Estimates, from a fitted model

compound | ML-estimated volume per atom [Å³/atom]
La4NS3Br3 | 26.1
CeGaNi4 | 14.16
GaYSrSiH4 | 13.97
Lu5S2Pt2 | 21.3
holmium vanadium telluride HoVTe4 | 28.3
RbSeO3F | 17.87
R-3m Dy2Al6Sn4Ni | 22.0
Nd2PBe5 | 15.04
Ge3PbH10NBr3O3 | 15.06
LiAlTeH2O5 | 10.58
MgCs2Si3Se8 | 30.3
GeH8C4Br2O2 | 12.59
KGe2 | 27.3
manganese cobalt germanide MnCo2Ge2 | 13.21
Nd5P2S10Cl | 23.1
Ce2Mo4O15 | 15.55